HfO2 (P21/c), interstitial H, in the growth that favours it most by ML-r2SCAN with HSE06 band edges (remark: further charges may be stable) → formation energy with Fermi level in mid gap 1.08 eV
K2MgBeP2 (Ibam), P vacancy (VP) by ML-DD-RSH-CAM (remark: further charges may be stable) → transition level above valence band (0/-1) 2.64 eV
Ni/Cd2SeTe(110) interface by ML-r2SCAN with HSE06 band edges (remark: this method failed a lab check) → electron barrier -0.18 eV
non-crystalline Nb0.53Zr0.38Te0.05Ge0.04Ox by ML-r2SCAN+rVV10 (remark: a learned potential made the glass) → formation energy -3.02 eV/atom
Dy2MgO4 (C2/m) by ML-r2SCAN+rVV10 → electron effective mass 0.62 m_e
Sr2CoMoO6 (P-1), (10-1) facet, from the bulk band edges by ML-r2SCAN+U → ionization potential 5.03 eV
K2TlSn3F9 (Pnma) by ML-DFT-r2SCAN → estimated band gap 3.76 eV
Rb4TeAs2O6 (P6_3/m) by ML-r2SCAN+rVV10 → electron effective mass 0.72 m_e
MgWO4 (P-1), (01-1) facet by ML-r2SCAN+rVV10 → ionization potential 7.61 eV
Sr2Y2Zn2InFe2C (P4/mmm) by ML-DFT-r2SCAN → bulk modulus 57 GPa
crystalline NbPd on amorphous HfO2 with 7 O/nm² between them by ML-DFT-r2SCAN (remark: a learned potential made the glass) → unrelaxed work of separation 3.21 J/m²
Al2Zn4Ga2Ag2Se11 (P-1) by ML-r2SCAN+rVV10 → electron effective mass 0.173 m_e
K2MnGeSe4 (Fddd), calculated at 300 K by ML-r2SCAN+rVV10 → isotopically pure lattice thermal conductivity 0.60 W/(m K)
TiPtSn(110)/hexagonal CdSe(10-10) stack by ML-r2SCAN+rVV10 with HSE06 band edges → valence offset (film less substrate) 1.14 eV
Ta3Mn2N (P4_132), (310) facet by ML-r2SCAN+rVV10 → work function 3.96 eV
Hf3In10Si7Ag2Ir7 (F-43m) by ML-DFT-r2SCAN → shear modulus 49 GPa
double perovskite La2CoTiO6, (100) facet, from the bulk band edges by ML-DFT-r2SCAN → ionization potential 5.08 eV
SrF2(111)/Ca2GeO4(010) stack, lattice match 2 by ML-r2SCAN+rVV10 with HSE06 band edges → valence offset (film less substrate) -2.60 eV
non-crystalline TeSiOx (Te:Si = 67:33) by ML-DFT-r2SCAN (remark: a learned potential made the glass) → static dielectric constant 14.0
non-crystalline Al0.65La0.25Te0.1Ox by ML-r2SCAN with HSE06's shift (remark: a learned potential made the glass; this method failed a lab check) → estimated Tauc gap 4.83 eV
CaSc2 (Fd-3m), (100) facet by ML-DFT-r2SCAN → work function 2.91 eV
largely disordered LaW/amorphous ZrO2, with 2 O/nm² at the interface by ML-DFT-r2SCAN (remark: a learned potential made the glass; this method failed a lab check) → effective work function 3.41 eV
Rb6SeBr4 (R-3c) by ML-DFT-HSE06 → estimated band gap 2.58 eV
Sc5Al16Ga4Ge15 (P4/mmm) by ML-DFT-r2SCAN → plasma frequency 3.99 eV
cubic GaN(110)/KMgF3(110) stack by ML-r2SCAN+rVV10 (remark: this method failed a lab check) → work of separation 1.24 J/m²
Pt3Zn/SiGe(001) interface by ML-r2SCAN with HSE06 band edges (remark: this method failed a lab check) → electron barrier 0.82 eV
Au in Ru at 500 K by ML-DFT-r2SCAN → free energy of segregation to grain boundaries -0.72 eV
non-crystalline Al–Te–Se–S (33 at.% Al, 15 at.% Te, 24 at.% Se and 28 at.% S) by ML-DFT-r2SCAN (remark: a learned potential made the glass) → static dielectric constant 10.6
PrNbO4(22-1)/Ba2ZrS4(001) stack by ML-r2SCAN+rVV10 with HSE06 band edges (remark: 4f levels left out) → valence offset (film less substrate) -1.80 eV
Mg3Se4 (P-42_1m), Au-on-Se substitution (AuSe) by ML-r2SCAN+rVV10 with HSE06 band edges (remark: further charges may be stable) → transition level above valence band (0/-1) 1.66 eV
amorphous La0.7Ti0.3O1.2N0.3 on 4H-SiC by ML-r2SCAN with hybrid band edges (remark: a learned potential made the glass; this method failed a lab check) → electron barrier 0.06 eV
amorphous Si77Y17Ti6 oxynitride with 14% N by ML-DFT-r2SCAN (remark: a learned potential made the glass) → formation energy -2.77 eV/atom